However they are worded, all statements below give machine-learned estimates of the named method's results, not calculations or measurements. Some random noise has been added.

The ML-r²SCAN data give the relaxed work of adhesion for an interface holding 3.1 carbon atoms per square nanometre between Ba(110) and β-NaFeO2-structured MgSiN2(100) (remark: not checked against measurements) as 1.32 J m-2.
Estimated relaxed separation work (lower of the values for leaving the impurity on the film or on the substrate) for the interface between Au(001) and zircon-structured HfSiO4(100) containing an amount of oxygen equivalent to 0.56 ML (remark: this method failed a lab check: a work of adhesion's change between two substrates) (ML-r2SCAN+rVV10): about 1.20 J m-2.
The table lists the ML-r2SCAN+rVV10 relaxed separation work for Pd(111) in contact with wurtzite-structured ZnO(11-20) across an interface containing chlorine impurities at 4.6e14 cm⁻² (remark: this method failed a lab check: a work of adhesion's change between two substrates) as 0.7 J m-2.
As for an interface holding 8.0 atoms of fluorine per square nanometre between CuZn(110) and rock salt-structured MgO(110) (remark: not checked against measurements), the work of adhesion (energy per area to part the interface into relaxed surfaces, leaving the impurity where the energy is lower) with ML-r²SCAN comes out at about 2.7 J m-2.
ML-r²SCAN predicts the film-substrate work of separation (including relaxation, with the impurity remaining on the surface where it is more stable) for an interface holding oxygen at an areal density of 7.3 nm^-2 between Sb(0001) and TiSi2(001) (C54 type) (remark: not checked against measurements) to be about 0.02 J m-2.
The ML-r2SCAN+rVV10 data give the relaxed separation energy per unit area for the Cu(111)/Sr-terminated orthorhombic perovskite-structured SrZrO3(101) interface with 3.0e14 chromium atoms per square centimetre (remark: this method failed a lab check: a work of adhesion's change between two substrates) as 0.92 J m-2.
Checked the ML-r2SCAN+rVV10 impurity-modified work of separation for a film of CuZn(110) on N-terminated TaN(0001) (tungsten carbide type) with sulfur at 11.4 atoms per nm² at the interface (remark: this method has passed no lab check, and failed one on pairs that react) and got 0.4 J m-2.
